Machine-learning estimates for materials that may not exist.

ML-r2SCAN with spin–orbit coupling run on BiCuO2F (P4mm) finished: r2SCAN gap with the coupling = 0.91 eV